Predictions of a model fitted to DFT for real and hypothetical materials (not calculations).

ML-r²SCAN run on monoclinic Ca2N2Al3 (C2/m) finished: elastic modulus c66 = 60.6 GPa
ML-r²SCAN+rVV10 run on Cs2HgSnSe4 (I-42m), neutral Se vacancy finished: change in total supercell magnetisation on introducing a vacancy = 0.000 μ_B
ML-r²SCAN run on Mg2NiPt3In2 (P3m1) finished: reflectivity for light of wavelength 450 nm = 50.8 %
ML-r²SCAN and HSE06 run on tetragonal hafnium platinum aluminum antimonide Hf2Pt2AlSb (I-42d) finished: largest electromechanical coupling k_t² = 0.10 %
ML-r²SCAN run on Al6(BO3)5F3 (P63/m) finished: elastic modulus c33 = 363 GPa
ML-r²SCAN+rVV10 shifted to the HSE06 gap run on triclinic C10H10Cl2N2OS (P-1) finished: birefringence at 589 nm = 0.40
ML-DD-r²SCANH with spin-orbit coupling run on tetragonal magnesium beryllium telluride MgBeTe2 (I-42d) finished: DD-r2SCANH minimum direct gap minus fundamental gap = 0.000 eV
ML-r²SCAN run on triclinic SrGd2Mn2FeSi6 (P-1) finished: electrical resistivity times electron MFP = 46.6 ×10⁻¹⁶ Ω m²